monoclinic Nb2MnBBi (C2/m) by ML-r2SCAN+rVV10 => energy change from FM to the most stable non-FM ordering -27 meV per magnetic atom
tetragonal Co2IBr2Cl (P4mm) by ML-r2SCAN+U+rVV10 => energy change from FM to the most stable non-FM ordering -18 meV per magnetic atom